Values estimated by a neural network for real and hypothetical materials (not first-principles results):

[ML-r2SCAN with spin–orbit coupling] Cu14Mo7P4Se31 [P-1]: spin splitting Δ_CB = 0.0 meV